Learned estimates of DFT results for real and hypothetical materials (not calculations).

* CsNbS<sub>6</sub> (space group Cc): ML-r2SCAN+rVV10 shifted to the HSE06 gap double refraction for 589 nm light 0.3
* K<sub>2</sub>NaCd<sub>2</sub>H<sub>5</sub>C<sub>4</sub>O<sub>14</sub> (space group P2<sub>1</sub>/c): ML-r2SCAN+rVV10 shifted to the HSE06 gap double refraction for 589 nm light 0.10
* CuIn<sub>7</sub>Nb<sub>8</sub>F<sub>48</sub> (space group R-3): ML-r2SCAN shifted to the HSE06 gap double refraction for 589 nm light 0.03
* BaAgHfF7 (space group Pnma): ML-r2SCAN shifted to the HSE06 gap double refraction for 589 nm light 0.011
* ordered Cs<sub>1.5</sub>Rb<sub>0.5</sub>PtBr<sub>3</sub>F (space group Amm2): ML-r2SCAN+rVV10 shifted to the HSE06 gap double refraction for 589 nm light 0.18
* ordered SrSi<sub>0.5</sub>Ge<sub>0.5</sub>Se<sub>2</sub>O<sub>5</sub> (space group Cm): ML-r2SCAN+U shifted to the HSE06 gap double refraction for 589 nm light 0.15
* Sr2SnO4 (space group Cmce): ML-r2SCAN shifted to the HSE06 gap double refraction for 589 nm light 0.03
* Li<sub>5</sub>Zn<sub>2</sub>Ni<sub>3</sub>P<sub>15</sub>O<sub>45</sub> (space group P2<sub>1</sub>): ML-r2SCAN+U shifted to the HSE06 gap double refraction for 589 nm light 0.016
* TiNb<sub>2</sub>O<sub>7</sub> (space group Cm): ML-r2SCAN shifted to the HSE06 gap double refraction for 589 nm light 0.09
* YPoI (space group Pmmn): ML-r2SCAN shifted to the HSE06 gap + SOC double refraction for 589 nm light 0.9
* TlInThCl6 (space group P-31c): ML-r2SCAN+rVV10 shifted to the HSE06 gap double refraction for 589 nm light 0.05
* Ba4Zr3O10 (space group I4/mmm): ML-r2SCAN+rVV10 shifted to the HSE06 gap double refraction for 589 nm light 0.017
* Cs2HfSBr4 (space group P4/mmm): ML-r2SCAN+rVV10 shifted to the HSE06 gap double refraction for 589 nm light 0.13
* ordered ZnIn<sub>1.75</sub>Ga<sub>0.25</sub>S<sub>4</sub> (space group P6<sub>3</sub>/mmc): ML-r2SCAN+rVV10 shifted to the HSE06 gap double refraction for 589 nm light 0.03
* Rb<sub>5</sub>InBrCl<sub>3</sub>F<sub>4</sub> (space group Imma): ML-r2SCAN+rVV10 shifted to the HSE06 gap double refraction for 589 nm light 0.04
* TmY<sub>15</sub>O<sub>24</sub> (space group C2): an ML model of an independent-particle absorption spectrum (r2SCAN, shifted to HSE06's gap) double refraction for 589 nm light 0.0013
* KTlS2 (space group P-62m): ML-r2SCAN+rVV10 shifted to the HSE06 gap double refraction for 589 nm light 0.4
* Cs3AlSe3 (space group P21/c): ML-r2SCAN+rVV10 shifted to the HSE06 gap double refraction for 589 nm light 0.04
* Tl5I4Br (space group P21): ML-r2SCAN+rVV10 shifted to the HSE06 gap double refraction for 589 nm light 0.015
* Cs<sub>4</sub>Rb<sub>2</sub>Li<sub>6</sub>Br<sub>9</sub>Cl<sub>3</sub> (space group P1): ML-r2SCAN+rVV10 shifted to the HSE06 gap double refraction for 589 nm light 0.007
* CdCa3O8 (space group Cm): ML-r2SCAN+U+rVV10 shifted to the HSE06 gap double refraction for 589 nm light 0.12
* Mg<sub>2</sub>ClAlO<sub>4</sub> (space group Pna2<sub>1</sub>): an ML model of an independent-particle absorption spectrum (r2SCAN, shifted to HSE06's gap) double refraction for 589 nm light 0.03
* Ca<sub>2</sub>CuNSe (space group P4/mmm): ML-r2SCAN shifted to the HSE06 gap double refraction for 589 nm light 0.4
* Ba<sub>2</sub>Ra<sub>2</sub>CaTi<sub>5</sub>O<sub>15</sub> (space group Amm2): an ML model of an independent-particle absorption spectrum (r2SCAN, shifted to HSE06's gap) double refraction for 589 nm light 0.07